Surrogate-model predictions

Formula  Theory  W_sep [J/m^2]
BiOBr(001) (P4/nmm) with a TlInS2(10-12) (P6_3/mmc) overlayer  surrogate r2SCAN+rVV10  0.25
TaP(001) (I4_1md) with a ZrNi3(10-10) (P6_3/mmc) overlayer  surrogate r2SCAN+rVV10  5.09
P21/c MoO2(10-1) on Pnma PdSi(011)  surrogate r2SCAN+rVV10  1.54
SrHfO3(010) (Pnma) with a RuP2(101) (Pnnm) overlayer  surrogate r2SCAN+rVV10  1.61